Neural-network predictions (not first-principles results)

| Formula | Symmetry | Method | Conduction spin splitting [meV] |
|---|---|---|---|
| AsH4K | Cmc21 | ML-r2SCAN with spin–orbit coupling | 0.1 |
| Cu2Ni2O9Ta2 | P3 | ML-r2SCAN with spin–orbit coupling | 4.1 |
| GeLi2PbSe4 | I-42m | ML-r2SCAN with spin–orbit coupling | 143.8 |
| CaH6K4 | Cmcm | ML-r2SCAN with spin–orbit coupling | 0.0 |
| AlO5ScSi | P1 | ML-r2SCAN with spin–orbit coupling | 0.0 |
| Nb3O9Tb | P1 | ML-r2SCAN with spin–orbit coupling | 1.3 |
| C17H16O | P21 | ML-r2SCAN with spin–orbit coupling | 0.0 |
| SrAg2O2 | I41/amd | ML-r2SCAN with spin–orbit coupling | 0.0 |
| SrCaTi2O6 | R3 | ML-r2SCAN with spin–orbit coupling | 0.8 |
| Ca2O17Y10 | P1 | ML-r2SCAN with spin–orbit coupling | 0.0 |
| Rh2SBr2 | Cmcm | ML-r2SCAN with spin–orbit coupling | 0.0 |
| MgO6Sb2 | P-31m | ML-r2SCAN with spin–orbit coupling | 0.0 |
| GeMo2O8 | P2/c | ML-r2SCAN with spin–orbit coupling | 0.0 |
| Ba2N5NbW | Cmc21 | ML-r2SCAN with spin–orbit coupling | 27.8 |
| GaInNa2S4 | I-4 | ML-r2SCAN with spin–orbit coupling | 0.0 |
| AgIO8S2 | C2/m | ML-r2SCAN with spin–orbit coupling | 0.0 |
| Ca6SeTe5 | C2/m | ML-r2SCAN with spin–orbit coupling | 0.0 |
| C6H8ClNO2 | P-1 | ML-r2SCAN with spin–orbit coupling | 0.0 |
| AgBr6CsTc | P312 | ML-r2SCAN with spin–orbit coupling | 2.9 |
| Cl7NaSc2 | P21/m | ML-r2SCAN with spin–orbit coupling | 0.0 |
| C26H14Cl2N2O4 | P-1 | ML-r2SCAN with spin–orbit coupling | 0.0 |
| Ge3Se16Sn4SrZn4 | P21 | ML-r2SCAN with spin–orbit coupling | 2.2 |
| Rb2ScSOF7 | C2 | ML-r2SCAN with spin–orbit coupling | 0.4 |
| Se16H16N2 | Cc | ML-r2SCAN with spin–orbit coupling | 8.5 |